A fitted model's guesses for materials that may not exist:

With ML-HSE06, we obtain for amorphous As13Ge8Se79 (remark: a learned potential made the glass) an estimated electronic gap not counting tail states of 2.26 eV.
Calculations on a-Ta12Ga9Ge12Se50S17 with ML-HSE06 (remark: a learned potential made the glass) yield an estimated electronic gap not counting tail states of 2.23 eV.
With ML-HSE06, we obtain for a-Si0.43La0.42Y0.15O1.184N0.354 (remark: a learned potential made the glass) an estimated bandgap with tail states of 4.28 eV.
Calculations on amorphous As76Sr13La11 oxynitride with 34% N with ML-HSE06 (remark: a learned potential made the glass) yield an estimated bandgap with tail states of 3.48 eV.
Calculations on a-(Al2O3)0.493(MgO)0.209(SiO2)0.179(TiO2)0.119 with ML-r2SCAN (remark: a learned potential made the glass) yield an estimated bandgap with tail states of 3.30 eV.
With ML-HSE06, we obtain for a-Ge0.78Sc0.22O1.194N0.464 (remark: a learned potential made the glass) an estimated bandgap with tail states of 3.73 eV.
With ML-HSE06, we obtain for a-Ga15Te14S71 (remark: a learned potential made the glass) an estimated electronic gap not counting tail states of 1.71 eV.
With ML-r2SCAN+D3, we obtain for a-As13S87 (remark: a learned potential made the glass) an estimated electronic gap not counting tail states of 2.34 eV.
Calculations on a-(Al2O3)0.579(Ta2O5)0.29(SiO2)0.131 with ML-HSE06 (remark: a learned potential made the glass) yield an estimated bandgap with tail states of 5.01 eV.
Calculations on a-Sr0.51Si0.28Ta0.21O1.282N0.209 with ML-r2SCAN (remark: a learned potential made the glass) yield an estimated bandgap with tail states of 3.39 eV.
Calculations on amorphous Y77Ta23 oxide with ML-r2SCAN (remark: a learned potential made the glass) yield an estimated bandgap with tail states of 4.00 eV.
With ML-r2SCAN, we obtain for a-(Sc2O3)0.308(GeO2)0.451(Y2O3)0.195(SrO)0.045 (remark: a learned potential made the glass) an estimated bandgap with tail states of 4.02 eV.
Calculations on amorphous Si97Sr3 oxynitride with 16% N with ML-r2SCAN (remark: a learned potential made the glass) yield an estimated bandgap with tail states of 3.86 eV.
Calculations on a-Ga7Se15S78 with ML-r2SCAN+D3 (remark: a learned potential made the glass) yield an estimated electronic gap not counting tail states of 1.90 eV.
With ML-HSE06, we obtain for amorphous Al69Si31 oxynitride with 5% N (remark: a learned potential made the glass) an estimated bandgap with tail states of 4.90 eV.
Calculations on amorphous La40As33Y27 oxynitride with 40% N with ML-HSE06 (remark: a learned potential made the glass) yield an estimated bandgap with tail states of 3.48 eV.
With ML-r2SCAN, we obtain for a-(SiO2)0.718(Al2O3)0.192(Ta2O5)0.09 (remark: a learned potential made the glass) an estimated bandgap with tail states of 3.88 eV.
With ML-r2SCAN+D3, we obtain for a-Si19As29Se52 (remark: a learned potential made the glass) an estimated electronic gap not counting tail states of 1.95 eV.
Calculations on a-Si13Sb13Te29Se45 with ML-r2SCAN+D3 (remark: a learned potential made the glass) yield an estimated electronic gap not counting tail states of 1.36 eV.
Calculations on a-Si0.48Al0.42Sr0.1O1.029N0.441 with ML-HSE06 (remark: a learned potential made the glass) yield an estimated bandgap with tail states of 4.37 eV.
With ML-r2SCAN+D3, we obtain for amorphous Sb12Ge9S79 (remark: a learned potential made the glass) an estimated electronic gap not counting tail states of 1.93 eV.
With ML-r2SCAN+D3, we obtain for a-Ga7Ge26Te15Se52 (remark: a learned potential made the glass) an estimated electronic gap not counting tail states of 1.39 eV.
With ML-HSE06, we obtain for a-Ge9Si10As14S67 (remark: a learned potential made the glass) an estimated electronic gap not counting tail states of 3.14 eV.
With ML-HSE06, we obtain for a-Ge19Si5As10Te66 (remark: a learned potential made the glass) an estimated electronic gap not counting tail states of 1.33 eV.